Learned estimates of DFT results for possibly hypothetical materials (not simulated directly)

- Ac4Si2PO8Cl in P21/m: ML-HSE06, on the structure from r2SCAN+rVV10 HSE06 electronic dielectric constant 4.01
- monoclinic Ca2NbVO7 (calcium niobium vanadium oxide) in Pm: ML-DFT-r2SCAN (remark: without LO-TO splitting) highest optical phonon frequency at Γ 945 1/cm
- eulytite (Bi4Si3O12): ML-HSE06 with spin-orbit coupling estimated band gap Eg 5.10 eV
- cubic MgCd3S4 (magnesium cadmium sulfide) in P-43m, bromine on the sulfur site: ML-r2SCAN with HSE06 band edges (remark: further charges may be stable) trap level Et − Ev (+/0) 2.67 eV
- 1L-GaS on an AuIn2(111) electrode: ML-r2SCAN+rVV10 unrelaxed W_sep 0.28 J m⁻²
- TlBr(100)/NaTmS2(10-14) heterostructure: ML-r2SCAN+rVV10 with HSE06 band edges (remark: 4f levels left out) valence-band offset (TlBr minus NaTmS2) 0.32 eV
- CuPd(110) in contact with BaF2(111) (fluorite type): ML-r2SCAN+rVV10 with HSE06 band edges electron injection barrier 3.82 eV
- glassy Sn0.86Zr0.14O2: ML-DFT-r2SCAN (remark: a learned potential made the glass) static dielectric constant 15.5